Neural-network predictions for real and hypothetical materials.

bismuth trioxide(10-10) in #159, from the bulk band edges
functional: ML-r²SCAN
ionization potential (IP): 5.5 eV

La0.5Bi0.5InO3/BiSc0.25Lu0.75O3 on KTaO3(001)
functional: an ML model of a dielectric-dependent hybrid+SOC
remark: this method failed a lab check
VBO (La0.5Bi0.5InO3 − BiSc0.25Lu0.75O3): -0.2 eV

La2YZrO in P4/mmm, (001) surface
functional: ML-r²SCAN
surface energy: 1.0 J m-2

trichromium dicarbide in #62
functional: ML-r²SCAN, quasi-harmonic to first order
mean linear thermal expansion coefficient at 300 K from r2SCAN: 7 10⁻⁶/K

K0.5Na0.5Ta0.25Nb0.75O3/SrSnO3 heterojunction grown on SrTiO3(001)
functional: an ML model of a dielectric-dependent hybrid+SOC
remark: this method failed a lab check
CBO (SrSnO3 − K0.5Na0.5Ta0.25Nb0.75O3): 0.9 eV

Ir(100)/1L-HfS2 junction
functional: ML-r²SCAN+rVV10
work per unit area to rigidly separate the interface: 2.0 J m-2

rhombohedral NaTmS2(10-14) deposited on cubic GaSb(110)
functional: ML-r²SCAN+rVV10
remark: this method failed a lab check
work of separation (WoS): 0.4 J m-2

Co2Zr3O8 in #5
functional: ML-r²SCAN+U
modulus of elasticity in shear: 53 GPa

amorphous Zr3N4 on Si3Ge
functional: ML-r²SCAN with hybrid band edges
remark: a learned potential made the glass; this method failed a lab check
CBO (Zr3N4 − Si3Ge): 0.4 eV

SrCu2Al3 in #191
functional: ML-GGA-PBEsol
bulk resistivity at room temperature: 10 μΩ-cm

a-La0.64Ta0.18Nb0.18O1.86
functional: ML-r²SCAN+rVV10
remark: a learned potential made the glass
ΔE_f: -3.5 eV per atom

a-Ge0.4Te0.19Se0.41
functional: ML-r²SCAN with HSE06's shift
remark: a learned potential made the glass; this method failed a lab check
predicted E_Tauc: 0.9 eV

TeSe2 in #166, F substitutional on Te
functional: ML-HSE
remark: further charges may be stable
(+1/0) defect level above the top of the valence band: 0.4 eV

Rb2Mg2GeNb2O10 in #139
functional: ML-r²SCAN
modulus of elasticity in shear: 55 GPa

BaVC(111) in #123
functional: ML-RPBE
energy of hydrogen adsorption with the revised Perdew–Burke–Ernzerhof (RPBE) functional: -0.7 eV

SeGe3Sb2 in P1, Ge vacancy
functional: ML-HSE
remark: further charges may be stable
acceptor ionization energy (0/−1): 0.1 eV